a-Se64S19Sb17 / ML-DFT-HSE06 (remark: a learned potential made the glass) / predicted Eg (without band tails): 1.76 eV
a-Se39Ga25Sb19Te17 / ML-DFT-HSE06 (remark: a learned potential made the glass) / predicted Eg (without band tails): 1.89 eV
a-SiO2-Sc2O3-SrO (13.6 mol% Sc2O3 and 13.6 mol% SrO, balance SiO2) / ML-DFT-HSE06 (remark: a learned potential made the glass) / predicted band gap (tail states included): 5.65 eV
a-Te39Ge26As14Si11Se10 / ML-r2SCAN+D3 (remark: a learned potential made the glass) / predicted Eg (without band tails): 1.14 eV
a-MgO-Al2O3-Ga2O3-Ta2O5 (22.8 mol% Al2O3, 11 mol% Ga2O3 and 4.1 mol% Ta2O5, balance MgO) / ML-DFT-r2SCAN (remark: a learned potential made the glass) / predicted band gap (tail states included): 3.69 eV
a-Te75Sb16Si9 / ML-r2SCAN+D3 (remark: a learned potential made the glass) / predicted Eg (without band tails): 0.97 eV
a-Se51As28Si12Ge9 / ML-DFT-HSE06 (remark: a learned potential made the glass) / predicted Eg (without band tails): 2.25 eV
a-As27Se24Te22Sb18Ga9 / ML-r2SCAN+D3 (remark: a learned potential made the glass) / predicted Eg (without band tails): 1.25 eV
a-As39S22Se21Ge10La8 / ML-DFT-HSE06 (remark: a learned potential made the glass) / predicted Eg (without band tails): 2.23 eV
amorphous Ge24S48Se28 / ML-r2SCAN+D3 (remark: a learned potential made the glass) / predicted Eg (without band tails): 2.16 eV
amorphous Sc2O3-doped SiO2 (19.8 mol% Sc2O3) / ML-DFT-HSE06 (remark: a learned potential made the glass) / predicted band gap (tail states included): 5.62 eV
a-Se48Sb32As11Ga9 / ML-DFT-HSE06 (remark: a learned potential made the glass) / predicted Eg (without band tails): 1.75 eV